Estimates, from a fitted model

Columns: ML-estimated static dielectric constant; ML-estimated formation enthalpy [eV atom⁻¹]; ML-estimated coefficient of thermal conductivity [W/m·K]
Ba7Nb4O29Sr2V4, 17 -3.09 1.2
Br8O3P2Ti, 6.2 -1.31 0.9
CuBaO2, 14 -1.87 2.8